ordered B$_3$AsSe$_{1.5}$S$_{0.5}$ in #174, H interstitial (H$_\text{i}$)
functional: an ML model of the study of a defect (r²SCAN+rVV10, against HSE06's band edges)
remark: further charges may be stable
defect formation energy for a midgap Fermi level, minimized over the allowed atomic chemical potentials: 2.17 eV

ZrSeF$_2$ in #62, Al-on-Zr substitution (Al$_\text{Zr}$)
functional: ML-r²SCAN with HSE06 band edges
remark: further charges may be stable
(0/-) CTL above the VBM: 0.66 eV

amorphous W57H43 at 2.319 g/cm³
functional: ML-r²SCAN+rVV10
remark: a learned potential made the glass
elastic modulus (E): 252 GPa

PMn in #225
functional: ML-r2SCAN
direction-averaged coefficient of linear thermal expansion (CLTE) at 300 K: 12.7 ppm/°C

AgNb$_3$O$_8$ in #72, H interstitial (H$_\text{i}$)
functional: ML-HSE06
remark: further charges may be stable
(+/0) CTL above the VBM: 2.83 eV

NiCoO$_2$ in #11
functional: ML-r²SCAN+U and HSE06
static dielectric constant κ: 11.4

P-62m Pd2Ge(10-11) on Fm-3m Cu(111), fit 3
functional: ML-r²SCAN+rVV10
remark: this method failed a lab check
work of separation W$_{sep}$: 2.88 J m⁻²

(101) CaZn$_3$Si surface in #74
functional: ML-r2SCAN
workfunction: 3.67 eV

(211) RbAuI$_3$ surface in #139, from the bulk band edges
functional: ML-r²SCAN+rVV10
ionisation energy: 5.78 eV

TiNb7Mg12 in Pm, neutral Mg vacancy, Mg-rich
functional: ML-r2SCAN
ΔE$_f$: 1.15 eV

Au2InTlSe4 in P1
functional: ML-r²SCAN+rVV10
hole effective mass m$_h$*: 0.73 m_e

crystalline TaZrN$_2$ electrode on a-HfO$_2$
functional: ML-r2SCAN
remark: a learned potential made the glass
unrelaxed interfacial separation energy per unit area: 1.23 J m⁻²

Re(0001) deposited on SiO$_2$(111) (α-cristobalite structure)
functional: ML-r²SCAN+rVV10 with HSE06 band edges
n-type Schottky barrier: 4.54 eV

Si/Si$_{0.90625}$Ge$_{0.09375}$ heterostructure, coherently strained to (001)-oriented Si$_{0.6875}$Ge$_{0.3125}$
functional: ML-HSE06 + spin-orbit coupling
remark: this method failed a lab check
band offset VBM(Si) − VBM(Si$_{0.90625}$Ge$_{0.09375}$): -0.05 eV

CoPt2Al7 in I4/mmm
functional: ML-r2SCAN
enthalpy of formation: -0.68 eV atom⁻¹

Sr$_4$Mn$_3$HfO$_{12}$ in #2
functional: ML-HSE06
high-frequency dielectric constant: 5.75

ScAg deposited on AlN(000-1)
functional: ML-r²SCAN with HSE06 band edges
remark: this method failed a lab check
n-type Schottky barrier: 1.61 eV

Y$_2$GeO$_4$S in #57
functional: ML-r2SCAN
hole effective mass m$_h$*: 1.07 m_e

β-Al1.5In0.5O3/β-Al0.75Ga1.25O3 on β-In0.25Ga1.75O3(010)
functional: an ML model of a dielectric-dependent hybrid + spin-orbit coupling
remark: this method failed a lab check
band offset VBM(β-Al$_{1.5}$In$_{0.5}$O$_3$) − VBM(β-Al$_{0.75}$Ga$_{1.25}$O$_3$): -0.29 eV

La$_8$Co$_2$Au in #44
functional: ML-r2SCAN
elastic shear modulus: 12.4 GPa

(10-11) MgO surface in #194
functional: ML-r²SCAN+rVV10
E$_{surf}$: 2.00 J m⁻²

(201) TbRhP surface in #62
functional: ML-r2SCAN
workfunction: 3.43 eV

C$_{12}$H$_{11}$F$_3$N$_6$ in #2
functional: ML-r²SCAN+rVV10
hole effective mass m$_h$*: 10.5 m_e

TiNi deposited on AlGaN$_2$(000-1)
functional: ML-r²SCAN with HSE06 band edges
remark: this method failed a lab check
n-type Schottky barrier: 1.33 eV

Ta(111)/BiSe$_2$(100) interface
functional: ML-r²SCAN+rVV10 with HSE06 band edges
remark: this method failed a lab check
n-type Schottky barrier: 0.48 eV

In$_2$WN$_4$ in #227
functional: ML-r²SCAN+rVV10
bulk modulus B$_0$: 212 GPa

LiMgAsO$_4$ in #2, temperature: 300
functional: ML-r2SCAN
κ$_L$ (avg., isotopically pure, 300 K, r2SCAN-BTE): 7.1 W/(m·K)

Ba$_2$CuZnO$_2$Se$_2$ in #156
functional: ML-r2SCAN
remark: without LO-TO splitting
highest phonon wavenumber at q = 0 (without LO–TO splitting): 560 cm^-1

AlInN$_2$(010) [wurtzite (10-10)]/TiS$_2$(0001)
functional: ML-r²SCAN+rVV10
remark: this method failed a lab check
work of separation W$_{sep}$: 0.66 J m⁻²

ordered NdTiSnSe$_{0.75}$S$_{0.25}$ in #63
functional: ML-r2SCAN
bulk modulus B$_0$: 85 GPa

ZnSe$_{0.6875}$Te$_{0.3125}$/InP heterostructure, coherently strained to (001)-oriented InP
functional: ML-HSE06 + spin-orbit coupling
remark: this method failed a lab check
band offset VBM(ZnSe$_{0.6875}$Te$_{0.3125}$) − VBM(InP): 0.06 eV

(20-1) Sc$_6$InN$_3$ surface in #11
functional: ML-RPBE
DFT (RPBE) adsorption energy for H*: -1.14 eV